Estimates from a network trained on simulations:

PtGeSi (F-43m); ML-r²SCAN; bulk modulus B0: 144 GPa
Ca2In4Cd3Sc (P-4m2); ML-r²SCAN; bulk modulus B0: 49 GPa
Y3InC2 (Pmmn); ML-r²SCAN; bulk modulus B0: 74 GPa
Nd2NiPt (Amm2); ML-r²SCAN; bulk modulus B0: 83 GPa
CaHo3Sc3S8 (R-3m); ML-r²SCAN; bulk modulus B0: 85 GPa
ZrPtCd (P63/mmc); ML-r²SCAN; bulk modulus B0: 141 GPa
Gd2Ni2O5 (C2/c); ML-r²SCAN; bulk modulus B0: 148 GPa
Ni5Al2O8 (C2/m); ML-r2SCAN+U; bulk modulus B0: 203 GPa